ML estimates for materials that may not exist (not simulated directly):

With ML-r2SCAN+rVV10, we obtain for amorphous Hf₀.₆₉In₀.₂₃Ti₀.₀₈Ox (remark: a learned potential made the glass) an energy of formation of -3.3 eV per atom. Calculations on amorphous AlZrWOx (Al:Zr:W = 76:12:12) with ML-r2SCAN+rVV10 (remark: a learned potential made the glass) yield an energy of formation of -3.1 eV per atom. Calculations on amorphous Sn₀.₃₉In₀.₂₈Zn₀.₂₆Ge₀.₀₇Ox with ML-r2SCAN+rVV10 (remark: a learned potential made the glass) yield an energy of formation of -1.7 eV per atom. With ML-r2SCAN+rVV10, we obtain for amorphous Al₀.₆₄W₀.₂₅Ti₀.₁₁Ox (remark: a learned potential made the glass) an energy of formation of -2.9 eV per atom.